Estimated by a model fitted to DFT

Hf₃AlN(001)/Bi₂O₂Se(101) by ML-r2SCAN+rVV10 (remark: this method failed a lab check: work of separation) → work of separation 2.68 J/m²